Approximate values from a learned model (not first-principles results)

[ML-r2SCAN] Y3TiO5(OH)3 (P21/m): effective mass of a hole (m*h) = 3.18 m_0
[ML-r²SCAN+rVV10 with HSE06 band edges] P-4m2 Ga2AsP(112) [zincblende (110)] on I-42d AgInS2(101): valence band step from the substrate to the film = 0.64 eV
[ML-r2SCAN] InGaMoO6 (Cm), (111) surface, from the bulk band edges: E_vac − E_VBM = 7.72 eV
[ML-r2SCAN] Be3Ni on amorphous Al2O3 (remark: a learned potential made the glass): unrelaxed Wad = 2.76 J/m^2
[ML-r²SCAN+U] MnCrSc4O12 (P1): average electron effective mass = 10.2 m_0
[ML-RPBE] Hf2ZrP(023) (Cmcm): RPBE Ead(H2O) = -1.00 eV
[ML-r2SCAN] Ti3Ni2Zn (P4/mmm), neutral Zn vacancy (VZn), Zn-rich growth conditions: E_form = 1.78 eV
[ML-r2SCAN] BaLi3Cu4(101) (P4/mmm): work function φ = 2.54 eV
[ML-r2SCAN] Ba8ZnTe2H4N3 (Imm2): free-carrier plasma frequency = 1.14 eV
[ML-r2SCAN] LaAuAl4 (Cmcm): predicted electronic band gap = 0.00 eV
[ML-r2SCAN] largely disordered CaZr in contact with Al2O3 (remark: a learned potential made the glass; this method failed a lab check): effective work function = 3.23 eV
[ML-r²SCAN+rVV10] GeS monolayer/ZrTe2: work per unit area to rigidly separate the interface = 0.28 J/m^2
[ML-r2SCAN] CsK4RbAl6F24 (P-1): static dielectric constant = 6.10
[ML-HSE06+SOC] In0.5625Al0.1875Ga0.25As/In0.25Al0.75As0.4375Sb0.5625 heterojunction, strained to InP (001) (remark: this method failed a lab check): valence band step from the second layer to the first layer = -0.35 eV
[ML-r²SCAN+rVV10] glassy Si0.87Al0.13O0.77N0.77 (remark: a learned potential made the glass): Young's modulus = 169 GPa
[ML-r²SCAN with HSE06 band edges] CaSiSe3 (C2/m), Ca vacancy, in the growth that favours it most (remark: further charges may be stable): defect formation energy with EF halfway between the VBM and CBM = 0.43 eV